Estimates, from a fitted model

Columns: ML-estimated volume per atom [Å^3]; ML-estimated thermal conductivity κ [W/(cm K)]
Ag2MgO2: 13.06, 0.0382
YOsGe2: 18.42, 0.064
EuCsI3: 48.5, 0.0066
K0.85Rb0.15P2H4PtO9: 11.75, 0.0179
Hg6P4TiBr6: 26.2, 0.0057
Ni2Ru2B7: 8.34, 0.358
Ba2YbSb2: 38.2, 0.0094
SnSeO4: 14.46, 0.0315
H8PtC3BrN: 11.12, 0.0175
SrB2: 14.99, 0.343
Fe(BiSe2)2: 25.9, 0.0115
P4W3: 14.83, 0.140
NH10SnC3I3: 16.33, 0.0113
Cs2Er2MoSe5S: 30.5, 0.0085
Sr2NdNbO6: 14.60, 0.0182
NaNd2NbO6: 13.51, 0.0179
BaAg4As2: 21.8, 0.054
Nb4Co2C: 14.10, 0.055
ScInRh2: 16.14, 0.58
monoclinic HgH10C2N2Cl4 (P21/c, #14): 12.84, 0.0086
Gd2SSe1.95Te0.05: 25.1, 0.0127
SiTeH9C3SCl5: 16.61, 0.0133
Cl2H8VGe3O4: 13.11, 0.0120
Nb2Ga17: 17.23, 0.174
rhombohedral Cs3B6BrO10 (R3m, #160): 15.17, 0.0153
Y2Mg2O5: 11.98, 0.0400
PO9Cl (P21/c): 16.05, 0.0229
Ca2AsBrO4: 16.13, 0.0222
Ca2Tl2O5: 14.14, 0.0258
NaSe2NO4F2: 14.85, 0.0100
RbLa2Cu3S5: 21.7, 0.0076
cubic CsBa4(BN2)3 (Im-3m, #229): 19.84, 0.0164